Estimated by a model fitted to DFT

Crystal, Symmetry, System, Method, Remark, Result
4H-SiC, -, Ti at a site normally held by Si adjacent to Au occupying one Si site, ML-HSE06, -, complex binding energy with E_F at the valence band's top 0.12 eV
wurtzite AlN, -, "Fe_Al substitution next to an extra, interstitial C atom", ML-predicted HSE06, shallow levels aren't counted, energy of the +2/+1 transition below the conduction band bottom 4.51 eV
bixbyite In2O3, Ia-3, Cu on In's site next to Sn on In's site, ML-estimated HSE06, shallow levels aren't counted, ε(0/-1) − E_V 1.49 eV
HfZrO4, Pc, "nearest-neighbor pair of a Mn interstitial and La substituting for Hf, an ordered alloy", ML-predicted HSE06, shallow levels aren't counted, +1/0 thermodynamic level below the CBM 2.64 eV
wurtzite GaN, -, complex of interstitial vanadium and substitutional copper on the gallium site, ML-predicted DFT-HSE06, -, "association energy ((Cu_Ga-vanadium_i)^× from Cu_Ga′′ + vanadium_i^••, energy released on pairing) 2.91 eV"
quartz-type GeO2, -, Mn interstitial carrying total charge +3, ML-HSE06, -, activation energy for migration 0.39 eV
monoclinic Ga2O3, -, vanadium interstitial defect complexed with Ga-site Sb, surrogate HSE06, -, binding energy Eb (positive = bound) for Sb_Ga^+2 + vanadium_i^+1 → (Sb_Ga-vanadium_i)^+3 -0.63 eV
Al2O3, C2/m, "interstitial As diffusion, θ-phase, charge +3", ML-predicted r2SCAN, -, migration energy 1.14 eV
alpha-quartz SiO2, P3221, "vacant O site paired with an extra, interstitial Fe atom", estimated HSE06, -, binding energy when E_F lies at mid-gap 0.78 eV
"crystalline InGaZnO4, with Ga and Zn ordered in rows", -, Re atom occupying a Zn site paired with substitutional Sr on the Zn sublattice, estimated HSE06, -, binding energy for Re_Zn(+3) + Sr_Zn(0) → Re_Zn–Sr_Zn(+3) 0.09 eV
hafnon (HfSiO4), -, nearest-neighbour pair of the V_O defect and the Se_O substitutional defect, surrogate HSE06, -, binding energy at E_F = the valence band's top -1.25 eV
sinoite (Si2N2O), -, S occupying one O site as a nearest neighbour of one Mg atom in place of a host Si atom, ML-predicted HSE06, shallow levels aren't counted, +3/+2 transition level relative to the CBM (downward) 5.87 eV
baddeleyite (ZrO2), -, complex of Al substituting for Zr and a N atom at an interstitial site, estimated HSE06, -, binding energy (attraction positive) for Al_Zr(-1) + N_i(+2) → Al_Zr–N_i(+1) 1.8 eV
CdTe, F-43m, "migration of interstitial Ti, zinc-blende, charge +2", estimated r2SCAN, -, diffusion barrier 1.03 eV
ceria (CeO2), Fm-3m, nearest-neighbor pair of Ba replacing a Ce atom and Al at a Ce site, estimated HSE06, -, association energy for Al_Ce(-1) + Ba_Ce(-2) → Al_Ce–Ba_Ce(-3) 0.38 eV
silicon-I, -, complex of interstitial vanadium and interstitial vanadium, ML-estimated HSE06 hybrid DFT, -, association energy (positive means attraction) for vanadium_i[+] + vanadium_i[+] -> (vanadium_i–vanadium_i)[2+] 0.7 eV